Surrogate-model predictions

{"formula": "rhombohedral LaAlO3", "sg": "R-3c", "case": "Al on La's site next to C on O's site", "xc": "ML-HSE06", "binding energy (energy cost of separating the pair) for Al_La⁰ + C_O²⁺ ⇌ (Al_La–C_O)²⁺ [eV]": 1.87}
{"formula": "monoclinic ZrO2", "sg": "P21/c", "case": "C on O's site next to interstitial vanadium (V, which isn't a vacancy)", "xc": "estimated HSE06", "binding energy (energy cost of separating the pair) for C_O²⁻ + vanadiumᵢ⁻ ⇌ (C_O–vanadiumᵢ)³⁻ [eV]": 0.31}
{"formula": "HfZrO₄ (hafnium zirconate)", "sg": "Pc, no. 7", "case": "substitutional N impurity at the O site complexed with a substitutional Si impurity at the Zr site, modeled as an ordered alloy", "xc": "estimated HSE06", "binding energy (energy cost of separating the pair) for Fermi level at the host's own trapped hole's level [eV]": 2.78}
{"formula": "beta-gallium sesquioxide", "sg": "C2/m, no. 12", "case": "substitutional N impurity at the O site complexed with a substitutional P impurity at the O site", "xc": "ML-estimated HSE06", "binding energy (energy cost of separating the pair) for N_O⁺ + P_O⁺ ⇌ (N_O–P_O)²⁺ [eV]": 2.39}